Surrogate-model predictions

ML-HSE gives the nitrogen–aluminum complex (N_i–Al_C) in diamond (C) (remark: shallow levels aren't counted) a charge-state transition level (+/0) referenced to the VBM of 0.76 eV.

ML-predicted HSE predicts that the nitrogen–carbon complex (N_i–C_i) in alpha-BeO has an Eb (positive = bound) for (C_i-N_i)^+ formed from C_i^+ + N_i^0 of 3.88 eV.

surrogate HSE predicts that Lu on Ga's site next to Zn on Ga's site in β-Ga2O3 (C2/m) (remark: shallow levels aren't counted) has a charge-state transition level (+/0) referenced to the VBM of 0.66 eV.

surrogate HSE gives the titanium–gold complex (Ti_Si–Au_C) in 4H-SiC an Eb (positive = bound) for (Au_C-Ti_Si)^2- formed from Au_C^2- + Ti_Si^0 of 1.12 eV.

ML-HSE gives the vacancy–antimony complex (V_Si–Sb_Si) in beta-Si3N4 an Eb (positive = bound) for neutral defects of 4.6 eV.

ML-HSE predicts that the tellurium–nitrogen complex (Te_O–N_O) in romarchite (SnO) (remark: shallow levels aren't counted) has a charge-state transition level (0/-) referenced to the VBM of 0.28 eV.

ML-HSE gives Zn on Si's site next to interstitial F in alpha-quartz SiO2 (P3221) an Eb (positive = bound) for (Zn_Si-F_i)^0 formed from Zn_Si^0 + F_i^0 of 1.4 eV.

surrogate HSE gives the manganese–barium complex (Mn_i–Ba_Hf) in monoclinic HfO2 (remark: shallow levels aren't counted) a charge-state transition level (+/0) referenced to the VBM of 2.55 eV.

ML-predicted HSE gives the germanium–beryllium complex (Ge_La–Be_La) in hexagonal La2O3 (P-3m1, #164) an Eb (positive = bound) for (Be_La-Ge_La)^2+ formed from Be_La^+ + Ge_La^+ of 0.7 eV.

ML-HSE gives La on Ca's site next to Sr on Ca's site in CaF2 (Fm-3m) an Eb (positive = bound) for (La_Ca-Sr_Ca)^0 formed from La_Ca^0 + Sr_Ca^0 of 0.12 eV.

ML-HSE gives the copper–sodium complex (Cu_i–Na_Zr) in monoclinic ZrO2 (P21/c, #14) (remark: shallow levels aren't counted) a charge-state transition level (+/0) referenced to the VBM of 1 eV.

ML-predicted HSE predicts that the vacancy–aluminum complex (V_Si–Al_Si) in zinc-blende SiGe (ordered alloy) has an Eb (positive = bound) for (Al_Si-V_Si)^0 formed from Al_Si^- + V_Si^+ of 0.41 eV.

ML-predicted HSE gives the oxygen–aluminum complex (O_P–Al_In) in InP an Eb (positive = bound) for (Al_In-O_P)^+ formed from Al_In^0 + O_P^+ of 0.28 eV.

ML-predicted HSE predicts that the tellurium–potassium complex (Te_P–K_Ga) in GaP has an Eb (positive = bound) for neutral defects of 2.3 eV.

ML-predicted r²SCAN gives aluminum-vacancy-assisted migration of aluminum-site nickel in Al a migration barrier of 0.87 eV.

ML-HSE predicts that the strontium–magnesium complex (Sr_Al–Mg_Al) in AlN (remark: shallow levels aren't counted) has a charge-state transition level (-/2-) referenced to the VBM of 2.03 eV.

ML-predicted HSE gives the hydrogen–gallium complex (H_i–Ga_i) in monoclinic InGaZnO4 (P2/m, #10) (ordered alloy) (remark: shallow levels aren't counted) a charge-state transition level (4+/2+) referenced to the VBM of 2.06 eV.

surrogate HSE gives Ti_i migration in ZnTe (q = +3) a migration barrier of 1.21 eV.

ML-HSE predicts that the vacancy–tantalum complex (V_Zr–Ta_Zr) in monoclinic HfZrO4 (Pc, #7) (ordered alloy) (remark: shallow levels aren't counted) has a charge-state transition level (0/-) referenced to the VBM of 1.71 eV.

ML-HSE predicts that Se_i migration in cubic Y3Al5O12 (Ia-3d, #230) (garnet, q = -2) has a migration barrier of 1.08 eV.

ML-estimated HSE gives Be on Y's site next to interstitial C in cubic Y2O3 (Ia-3) an Eb (positive = bound) for (Be_Y-C_i)^3- formed from Be_Y^- + C_i^2- of 0.28 eV.

estimated HSE predicts that the beryllium–bromine complex (Be_i–Br_N) in GaN has an Eb (positive = bound) for neutral defects of 0.52 eV.

estimated r²SCAN gives Mo_i migration in ZnO (q = 0) a migration barrier of 1.17 eV.

ML-estimated HSE gives the vacancy–sulfur complex (V_O–S_O) in c-In2O3 (remark: shallow levels aren't counted) a charge-state transition level (4+/2+) referenced to the VBM of 0.95 eV.

surrogate HSE predicts that interstitial F next to interstitial Na in diamond cubic Si (Fd-3m) has an Eb (positive = bound) for Fermi energy at the conduction band edge of 0.82 eV.

ML-HSE predicts that the silicon–iron complex (Si_As–Fe_Ga) in GaAs (remark: shallow levels aren't counted) has a charge-state transition level (0/-) referenced to the VBM of 0.2 eV.

ML-predicted HSE predicts that the lithium–bromine complex (Li_B–Br_N) in hexagonal BN has an Eb (positive = bound) for (Br_N-Li_B)^+ formed from Br_N^2+ + Li_B^- of 4.29 eV.

ML-estimated r²SCAN gives Sn_i migration in orthorhombic YF3 (Pnma, #62) (orthorhombic, q = +2) a migration barrier of 1.5 eV.

ML-estimated HSE predicts that the copper–tungsten complex (Cu_i–W_Si) in hafnon (HfSiO4) has an Eb (positive = bound) for (W_Si-Cu_i)^2+ formed from W_Si^+ + Cu_i^+ of 0.07 eV.

ML-predicted HSE predicts that the chromium–zinc complex (Cr_i–Zn_Ce) in fluorite CeO2 has an Eb (positive = bound) for neutral defects of 5.42 eV.

ML-HSE gives the hydrogen–sulfur complex (H_i–S_W) in 2H-WS2 (P63/mmc, #194) an Eb (positive = bound) for Fermi energy at the valence band edge of 0.76 eV.

ML-predicted HSE gives the hydrogen–iron complex (H_i–Fe_i) in orthorhombic Si2N2O (Cmc21, #36) an Eb (positive = bound) for neutral defects of 2.21 eV.